Nominal ML-estimated elastic constant c44 of the vanadium titanium ruthenium germanide V20.19Ti0.21Ru5.7Ge3.9 (space group P42/mnm, tetragonal): 102 GPa
Assume the ML-estimated elastic constant C13 of AsGaS4 (space group I-4, tetragonal) is 26 GPa.
The ML-estimated band gap shown by In0.1TePb0.9 is 0.02 eV.
In what follows, the ML-estimated relative permittivity of GeK2NiO4 is taken as 7.2.
AlO6PSr2 possesses an ML-estimated band gap of 7.3 eV.
Does anyone have the ML-estimated bandgap of Sr3Sc2Cl2O5 handy?
It's 5.90 eV.
If I recall correctly, Ti4Te (space group P63/mmc) has an ML-estimated energy of formation of -0.45 eV/atom.
// KS4SiTm (P212121, orthorhombic): ML-estimated heat conductivity is 2.4 W/(m K)